Machine-learning estimates, not calculations

compound & space group & case & functional & result \\
\hline
4H-SiC & - & chromium atom at an interstitial site beside an arsenic atom occupying a silicon site & surrogate HSE06 & association energy for As_Si(+1) + Cr_i(0) → As_Si–Cr_i(+1) 0.23 eV \\
hexagonal GeO2 & - & Sc_Ge substitution next to Sr in place of one Ge atom & surrogate HSE06 & energy released by the reaction Sc_Ge(-1) + Sr_Ge(0) → Sc_Ge–Sr_Ge(-1) 1.18 eV \\
monoclinic Ga2O3 & - & nearest-neighbor pair of interstitial N and the Ga vacancy & ML-predicted HSE06 & binding energy of the neutral pair 4.52 eV \\
zinc-blende GaAs & - & nearest-neighbor pair of Ta replacing a Ga atom and a Sr atom occupying a Ga site & ML-estimated HSE06 & binding energy associated with Sr_Ga(-1) + Ta_Ga(+1) → Sr_Ga–Ta_Ga(0) 0.4 eV \\
cubic GaP & - & vacancy of Ga next to interstitial Cu & ML-predicted HSE06 & Fermi-level-dependent binding energy at the conduction band's bottom 1.82 eV \\
theta-Al2O3 & - & P_O-Ni_i pair & ML-estimated HSE06 & binding energy evaluated at the valence band's top -2.51 eV \\
silicon & - & Be at an interstitial site directly beside P substituting for Si & ML-estimated HSE06 & binding energy (positive if they attract) (P_Si(+1) + Be_i(0) → P_Si–Be_i(+1)) 0.28 eV \\
monoclinic HfO2 & - & Te on O's site next to W on Hf's site & estimated HSE06 & binding energy (positive if they attract) (Te_O(+4) + W_Hf(+2) → Te_O–W_Hf(+6)) -1.12 eV \\
BN & F-43m & Si_B-Ni_i pair & ML-estimated HSE06 & binding energy for Si_B(+1) + Ni_i(0) → Si_B–Ni_i(+1) 0.5 eV \\
beta-Si3N4 & - & Ti_Si-Zr_Si pair & surrogate HSE06 & complex binding energy for total charge -2 -0.01 eV \\
bulk 2H-MoS2 & - & Ti occupying one Mo site immediately neighbouring one Ga atom in place of a host S atom & ML-HSE06 & fixed-charge binding energy (q = -1) 0.82 eV \\
hafnon, HfSiO4 & - & 1NN complex of Mg occupying one Si site with Ti occupying one Hf site & estimated HSE06 & neutral complex dissociation energy 0.73 eV \\
wurtzite GaN & P63mc & Li on Ga's site next to Sn on Ga's site & ML-estimated HSE06 & complex binding energy, Li_Ga(-2) + Sn_Ga(+1) → Li_Ga–Sn_Ga(-1) 1.01 eV \\
cubic Y2O3 & - & Sb_Y substitution beside substitutional beryllium on the yttrium sublattice & ML-estimated HSE06 & binding energy (positive if they attract) (Be_Y(-1) + Sb_Y(-2) → Be_Y–Sb_Y(-3)) 0.18 eV \\
wurtzite ZnO & - & complex of Ca in place of one Zn atom and interstitial Zn & surrogate HSE06 & charge-neutral pair binding energy 0.46 eV \\
monoclinic ZrO2 & - & P on Zr's site next to Ti on Zr's site & ML-estimated HSE06 & binding energy evaluated at the conduction band's bottom -0.24 eV \\